Estimated by a model fitted to DFT

compound  functional  remark  work of separation [J m-2]
Im-3m Cr(100) on F-43m CuBr(100)  ML-estimated r2SCAN+rVV10  this method failed a lab check: work of separation  1.53
La₂O₂Te (102) with a Pr₂O₂Se (011̄1) overlayer  ML-estimated r2SCAN+rVV10  -  0.84
CuPN₂ (110) with a Cr₅B₃ (112) overlayer  ML-estimated r2SCAN+rVV10  this method failed a lab check: work of separation  3.96
KMgH₃ (100) with an Ir₂Si (100) overlayer  ML-estimated r2SCAN+rVV10  this method failed a lab check: work of separation  1.3